# Values estimated by a neural network for possibly hypothetical materials (not simulated directly)

| Formula | Symmetry | System | Functional | Remark | Ionization potential [eV] |
|---|---|---|---|---|---|
| Sr₂GeSe₂S₂(100) surface | Ama2, orthorhombic | from the bulk band edges | ML-r²SCAN+rVV10 | - | 4.9 |
| PdBi₂S₄(301̄) surface | C2/m, monoclinic | from the bulk band edges | ML-r²SCAN | - | 5.1 |
| CaBeF4 | P21/c | (11-1) surface, from the bulk band edges | ML-r²SCAN | - | 9.5 |
| CsBaCaH₃S(100) surface | I4mm, tetragonal | from the bulk band edges | ML-r²SCAN+rVV10 | - | 4.4 |
| Sr2MoWO8 | P1 | (101) surface, from the bulk band edges | ML-HSE | - | 7.2 |
| Li₂AcReN₄(010) surface | Pmn2₁, orthorhombic | from the bulk band edges | ML-r²SCAN | - | 4.6 |
| C₆H₆N₂O₃(011) surface | P1̄, triclinic | from the bulk band edges | ML-HSE | - | 6.6 |
| BaRa2GeO | Pnma | (001) surface, from the bulk band edges | ML-r²SCAN+rVV10 | - | 1.8 |
| TlTbS₂(101̄1) surface | R3̄m, rhombohedral | from the bulk band edges | ML-r²SCAN+rVV10 | 4f levels left out | 4.7 |
| PbY₂ZrO₆(101̄1) surface | R3, rhombohedral | from the bulk band edges | ML-r²SCAN | - | 5.1 |
| NaSrBiSe3 | C2/m | (001) surface, from the bulk band edges | ML-HSE | - | 4.6 |
| BaLaCuCoO₅(112) surface | P4mm, tetragonal | from the bulk band edges | ML-HSE | - | 5.6 |
| Ta₂S₉(211) surface | P1̄, triclinic | from the bulk band edges | ML-r²SCAN+rVV10 | - | 5.2 |
| MgSe2 | Pa-3 | (100) surface, from the bulk band edges | ML-HSE | - | 6.0 |
| SmInP2 | P21/c | (001) surface, from the bulk band edges | ML-HSE | 4f levels left out | 4.9 |
| Hf₁₂O₂₃(001) surface | Cm, monoclinic | from the bulk band edges | ML-r²SCAN | - | 4.3 |
| Ba2MgO3 | C2/c | (010) surface, from the bulk band edges | ML-HSE | - | 3.7 |
| NaAcPo₂(101̄4) surface | R3̄m, rhombohedral | from the bulk band edges | ML-HSE | - | 4.9 |
| Cs3Rb3Y4U2Te12 | C2/m | (101) surface, from the bulk band edges | ML-HSE | - | 3.7 |
| BaSrNb₂O₇(011) surface | Immm, orthorhombic | from the bulk band edges | ML-r²SCAN | - | 6.2 |
| AgAlI4 | Pnma | (100) surface, from the bulk band edges | ML-HSE | - | 6.8 |
| Ra₂CaO₃(010) surface | Fddd, orthorhombic | from the bulk band edges | ML-HSE | - | 3.7 |
| chalcopyrite MgSiSb₂(110) surface | - | from the bulk band edges | ML-HSE | - | 5.0 |
| Ba₂Mn₄CuF₁₅(102̄) surface | C2, monoclinic | from the bulk band edges | ML-r²SCAN+U | - | 5.9 |